Predictions of a model fitted to DFT

| compound | space group | functional | min. plasma freq. [eV] |
|---|---|---|---|
| SrYZn10 | Pmmm | ML-DFT-r2SCAN | 4.32 |
| Sc2AlN | P63/mmc, No. 194 | ML-DFT-r2SCAN | 2.08 |
| AlAsSe4 | C2/m, No. 12 | ML-r²SCAN+rVV10 | 1.45 |
| RaRhAl4 | Cmcm, No. 63 | ML-DFT-r2SCAN | 2.66 |
| Ba4Se2Te | C2, No. 5 | ML-DFT-r2SCAN | 0.94 |
| Co3Ni | P-6m2, No. 187 | ML-DFT-r2SCAN | 6.26 |
| Al4Sb15Pd6Rh8 | I-4c2, No. 120 | ML-DFT-r2SCAN | 1.84 |
| Ni2Si (dinickel silicide) | I4/mmm, No. 139 | ML-DFT-r2SCAN | 5.55 |